# Approximate values from a learned model for materials that may not exist (not simulated directly)

strontium tantalum indium sulfide Sr5TaIn5S9 [C2/c, monoclinic] | ML-r²SCAN (remark: without LO-TO splitting) | top zone-centre optical mode: 313 cm⁻¹
Tl4(SeO4)Te [P213], (100) surface | ML-r²SCAN | ionization energy: 5.09 eV
Fm-3m Pd(110) on P-3m1 Ac2O3(0001) | ML-r2SCAN+rVV10 (remark: this method failed a lab check) | ideal work of separation: 1.55 J m-2
Cu2P8Se3Cl2 [Pbcm, orthorhombic] | ML-r2SCAN+rVV10 | electron effective mass m*: 1.23 m0